Surrogate-model predictions

{"compound": "α-tin monoxide", "space_group": "P4/nmm", "system": "In_Sn–Li_Sn pair", "method": "ML-estimated HSE", "remark": "shallow levels aren't counted", "(0/-) level relative to the valence band maximum [eV]": 0.13}
{"compound": "zinc blende SiGe", "space_group": "F-43m", "system": "beryllium substitutional on silicon paired with a vanadium substitutional on silicon, ordered arrangement of the alloy atoms", "method": "ML-HSE", "remark": "shallow levels aren't counted", "(-/2-) level relative to the valence band maximum [eV]": 0.69}
{"compound": "beta-silicon nitride", "system": "As_Si–C_N pair", "method": "surrogate HSE", "remark": "shallow levels aren't counted", "(0/2-) level relative to the valence band maximum [eV]": 4.46}
{"compound": "α-quartz SiO2", "space_group": "P3221", "system": "Sn on Si's site next to interstitial Fe", "method": "surrogate HSE", "remark": "shallow levels aren't counted", "(-/2-) level relative to the valence band maximum [eV]": 7.42}
{"compound": "4H-silicon carbide", "system": "Zn_C–F_i pair", "method": "estimated HSE", "remark": "shallow levels aren't counted", "(2+/+) level relative to the valence band maximum [eV]": 0.17}
{"compound": "m-hafnium oxide", "system": "H_i–Li_i pair", "method": "ML-predicted HSE", "remark": "shallow levels aren't counted", "(0/2-) level relative to the valence band maximum [eV]": 5.69}
{"compound": "monoclinic zirconia", "system": "Nb_Zr–Ni_i pair", "method": "surrogate HSE", "remark": "shallow levels aren't counted", "(2+/+) level relative to the valence band maximum [eV]": 2.88}
{"compound": "2H-molybdenum disulfide", "system": "In_Mo–Zn_Mo pair", "method": "ML-estimated HSE", "remark": "shallow levels aren't counted", "(0/-) level relative to the valence band maximum [eV]": 0.02}